{"compound": "CoRu/amorphous SiO₂ stack", "method": "ML-r²SCAN", "remark": "a learned potential made the glass", "unrelaxed W_ad [J/m^2]": 0.8}
{"compound": "RuY/amorphous HfO₂ stack, with 7 interfacial O atoms per nm²", "method": "ML-r²SCAN", "remark": "a learned potential made the glass", "unrelaxed W_ad [J/m^2]": 3.4}